Estimates for ideal, clean interfaces

Compound, Theory, Remark, W_sep [J m-2]
RbHoO2 (0001) covered by NdMg2 (110), surrogate r²SCAN+rVV10, this method failed a lab check: work of separation, 0.26
Pb (111) covered by NbC (100), surrogate r²SCAN+rVV10, -, 0.98
Ru (10-11) covered by TiAl3 (101), surrogate r²SCAN+rVV10, -, 5.02
R-3m PtTe(0001) on Pnnm Pd2B(101), surrogate r²SCAN+rVV10, -, 1.25
Al2Ge2O7 (11-1) covered by HoTl (110), surrogate r²SCAN+rVV10, this method failed a lab check: work of separation, 1.75
MoP (10-11) covered by Bi4Se3 (0001), surrogate r²SCAN+rVV10, -, 1.2
P21/c Co2Al9(001) on I41md NbAs(101), surrogate r²SCAN+rVV10, -, 2.85
Fe (110) covered by cubic La (111), surrogate r²SCAN+rVV10, -, 3.15